Surrogate-model predictions

barium zinc fluoride (010)/ScAlN2 (010) [wurtzite (10-10)] interface by ML-predicted r2SCAN+rVV10 → work of separation (WoS) 1.12 J m-2
P-6m2 WN(10-12) on Pm-3m RuAl(110) by ML-predicted r2SCAN+rVV10 → work of separation (WoS) 4.39 J m-2